{"compound": "triclinic ordered Ba2Al4HgSb4Se1.5S1.5", "space_group": "P-1", "system": "antimony vacancy (V_{Sb})", "method": "ML-HSE06", "remark": "further charges may be stable", "donor level (+/0) above Ev [eV]": 0.65}